Machine-learning estimates, not calculations

## 4H-SiC, complex formed by Si-site Zn and a C antisite on the Si site
ML-HSE06 hybrid DFT results
remark: shallow levels aren't counted
charge-state transition level (0/-) under the CBM: 2.65 eV